Learned estimates of DFT results for known or invented materials (not calculations)

Q: What does ML-r2SCAN give for Sr18Li10In6Cu3N5 (P-6)?
A: The elastic tensor component C44 is 19.2 GPa.

Q: What does ML-r2SCAN give for MoCrGaC (P-6m2, no. 187)?
A: The elastic tensor component C44 is 119.4 GPa.

Q: What does ML-r2SCAN give for SrOs4Zn12 (Im-3, no. 204)?
A: The elastic tensor component C44 is 59.2 GPa.

Task: estimate the ML-r2SCAN result for SrY2PdO6 (P2_1/c, no. 14).
Answer: elastic tensor component C44 60.5 GPa

Q: What does ML-r2SCAN give for Y2Ni2In (P4/mbm, no. 127)?
A: The elastic tensor component C44 is 50.7 GPa.

Q: What does ML-r2SCAN give for BaAc4ScBe13Au (Cmmm, no. 65)?
A: The elastic tensor component C44 is 23.5 GPa.

Task: estimate the ML-r2SCAN result for PdCu6Au (P4/mmm, no. 123).
Answer: elastic tensor component C44 86.0 GPa

Q: What does ML-r2SCAN give for LaPt3Si (I4mm, no. 107)?
A: The elastic tensor component C44 is 55.3 GPa.

Task: estimate the ML-r2SCAN result for SrHCl (P4/nmm, no. 129).
Answer: elastic tensor component C44 25.8 GPa

Q: What does ML-r²SCAN+rVV10 give for AgBiP2Se6 (R-3, no. 148)?
A: The elastic tensor component C44 is 7.8 GPa.

Task: estimate the ML-r2SCAN result for Sc2Nb10Sb3Pt2W4 (C2/m).
Answer: elastic tensor component C44 64.4 GPa

Task: estimate the ML-r2SCAN result for MnCo2Rh3 (P4/mmm, no. 123).
Answer: elastic tensor component C44 129.6 GPa

Task: estimate the ML-r2SCAN result for ScIn10CuPd3 (P4/mmm).
Answer: elastic tensor component C44 28.6 GPa

Q: What does ML-r2SCAN give for Nb3SiSn2Mo3 (Imm2, no. 44)?
A: The elastic tensor component C44 is 85.6 GPa.

Q: What does ML-r2SCAN give for BaNi2In5 (Immm, no. 71)?
A: The elastic tensor component C44 is 33.4 GPa.

Task: estimate the ML-r2SCAN result for TaMnSi2B6 (P1, no. 1).
Answer: elastic tensor component C44 142.3 GPa